formula & symmetry & system & functional & result \\
\hline
WV$_2$O$_6$ & P1 & 300 K & ML-r2SCAN+U & isotopically pure lattice thermal conductivity 11.0 W/(m K) \\
Sr$_4$ZrN$_4$ & P$\bar{1}$ & temperature: 300 & ML-r2SCAN & mean lattice thermal conductivity with one isotope of each element at 300 K by the Boltzmann equation in r2SCAN 2.90 W/(m K) \\
LuZrNb$_3$GeO$_{10}$ & I4$_1$/a & temperature: 300 & ML-r2SCAN & mean lattice thermal conductivity with one isotope of each element at 300 K by the Boltzmann equation in r2SCAN 2.82 W/(m K) \\
HgBeSe2 & P-4m2 & - & ML-r2SCAN & mean lattice thermal conductivity with one isotope of each element at 300 K by the Boltzmann equation in r2SCAN 2.56 W/(m K) \\
Li$_2$ZnSnTe$_4$ & I$\bar{4}$2m & temperature: 300 & ML-r2SCAN & mean lattice thermal conductivity with one isotope of each element at 300 K by the Boltzmann equation in r2SCAN 5.9 W/(m K) \\
K11Ti2Cu3F30 & Fm-3m & at 300 K & ML-r2SCAN+U & isotopically pure lattice thermal conductivity 0.68 W/(m K) \\
TiSn$_7$Te$_{16}$ & P$\bar{4}$ & - & ML-r2SCAN & mean lattice thermal conductivity with one isotope of each element at 300 K by the Boltzmann equation in r2SCAN 0.69 W/(m K) \\
Zn$_2$Si$_2$AsP$_3$ & R3 & - & ML-r2SCAN+rVV10 & mean lattice thermal conductivity with one isotope of each element at 300 K by the Boltzmann equation in r2SCAN 23.3 W/(m K) \\
Be$_3$HgTe$_4$ & Cmmm & 300 K & ML-r2SCAN & isotopically pure lattice thermal conductivity 3.6 W/(m K) \\
Tb$_3$PS$_3$ & Pnma & 300 K & ML-r2SCAN & isotopically pure lattice thermal conductivity 3.5 W/(m K) \\
Ba$_3$Sr$_3$Y$_2$Rh$_2$O$_{12}$ & R$\bar{3}$c & 300 K & ML-r2SCAN & isotopically pure lattice thermal conductivity 3.22 W/(m K) \\
NaLaSiS$_4$ & P2$_1$ & 300 K & ML-r2SCAN+rVV10 & isotopically pure lattice thermal conductivity 0.71 W/(m K) \\
Cu(IO$_3$)$_2$·2H$_2$O & P2$_1$/c & 300 K & ML-r2SCAN+rVV10 & isotopically pure lattice thermal conductivity 2.50 W/(m K) \\
SiSbTe3 & R-3 & at 300 K & ML-r2SCAN+rVV10 & isotopically pure lattice thermal conductivity 1.92 W/(m K) \\
ZnSnTeSe$_6$ & Pbcn & temperature: 300 & ML-r2SCAN & mean lattice thermal conductivity with one isotope of each element at 300 K by the Boltzmann equation in r2SCAN 1.18 W/(m K) \\
In$_8$Si$_6$As$_3$P$_5$ & C2 & 300 K & ML-r2SCAN+rVV10 & isotopically pure lattice thermal conductivity 11.9 W/(m K) \\
In$_5$AsP$_4$ & I$\bar{4}$ & temperature: 300 & ML-r2SCAN+rVV10 & mean lattice thermal conductivity with one isotope of each element at 300 K by the Boltzmann equation in r2SCAN 40 W/(m K) \\
LiMg$_4$Al$_2$AgS$_8$ & P2/c & - & ML-r2SCAN+rVV10 & mean lattice thermal conductivity with one isotope of each element at 300 K by the Boltzmann equation in r2SCAN 1.51 W/(m K) \\
Ca$_2$OsO$_6$ & P4$_2$/mnm & temperature: 300 & ML-r2SCAN & mean lattice thermal conductivity with one isotope of each element at 300 K by the Boltzmann equation in r2SCAN 4.7 W/(m K) \\
AgBa$_2$GaO$_4$ & P$\bar{1}$ & 300 K & ML-r2SCAN+rVV10 & isotopically pure lattice thermal conductivity 1.35 W/(m K) \\
KCd12Si4O18(SO4)2F & R-3m & at 300 K & ML-r2SCAN & isotopically pure lattice thermal conductivity 1.34 W/(m K) \\
Lu3In2BiS9 & Pmn21 & temperature: 300 & ML-r2SCAN & mean lattice thermal conductivity with one isotope of each element at 300 K by the Boltzmann equation in r2SCAN 1.51 W/(m K) \\
RbAl$_3$SnP$_4$ & P3m1 & - & ML-r2SCAN+rVV10 & mean lattice thermal conductivity with one isotope of each element at 300 K by the Boltzmann equation in r2SCAN 10.7 W/(m K) \\
CsLuMo2O8 & P-3m1 & at 300 K & ML-r2SCAN & isotopically pure lattice thermal conductivity 1.08 W/(m K) \\